trigonal ZrS2 (0001)/cubic KZnF3 (100) heterointerface, lattice match 2; ML-r²SCAN+rVV10 with HSE06 band edges; hole barrier from ZrS2 into KZnF3: 0.81 eV
cubic BaF2 (111)/tetragonal AgAlS2 (101) heterointerface; ML-r²SCAN+rVV10 with HSE06 band edges; hole barrier from BaF2 into AgAlS2: -3.73 eV
hexagonal MoSe2 (0001)/trigonal La2O2Se (0001) heterointerface; ML-r²SCAN+rVV10 with HSE06 band edges; hole barrier from MoSe2 into La2O2Se: -0.35 eV
tetragonal CaMoO4 (001)/hexagonal MoSe2 (0001) heterointerface; ML-r²SCAN+rVV10 with HSE06 band edges; hole barrier from CaMoO4 into MoSe2: -3.07 eV
orthorhombic Au2O3 (100)/tetragonal AgAlSe2 (101) heterointerface; ML-r²SCAN+rVV10 with HSE06 band edges; hole barrier from Au2O3 into AgAlSe2: -0.74 eV
monoclinic La2Si2O7 (011)/cubic C (110) heterointerface; ML-r²SCAN+rVV10 with HSE06 band edges; hole barrier from La2Si2O7 into C: 0.01 eV
tetragonal AgAlSe2 (101)/TiO2 (100) (P4_2/mnm) heterointerface, lattice match 2; ML-r²SCAN+rVV10 with HSE06 band edges; hole barrier from AgAlSe2 into TiO2: 2.45 eV
cubic NaBr (100)/orthorhombic AlInN2 (100) [wurtzite (11-20)] heterointerface; ML-r²SCAN+rVV10 with HSE06 band edges; hole barrier from NaBr into AlInN2: -1.99 eV
trigonal BaZnO2 (10-10)/monoclinic Li3TaO4 (001) heterointerface; ML-r²SCAN+rVV10 with HSE06 band edges; hole barrier from BaZnO2 into Li3TaO4: 0.94 eV
γ-Bi2MoO6 (100)/tetragonal Sr3SiO5 (110) heterointerface; ML-r²SCAN+rVV10 with HSE06 band edges; hole barrier from Bi2MoO6 into Sr3SiO5: -1.02 eV
cubic SrTiO3 (100)/monoclinic LuNbO4 (010) heterointerface; ML-r²SCAN+rVV10 with HSE06 band edges; hole barrier from SrTiO3 into LuNbO4: 1.53 eV
Pnma LaYO3(110) on R-3m KPrS2(10-14), fit 2; ML-r²SCAN+rVV10 with HSE06 band edges (remark: 4f levels left out); hole barrier from LaYO3 into KPrS2: -1.12 eV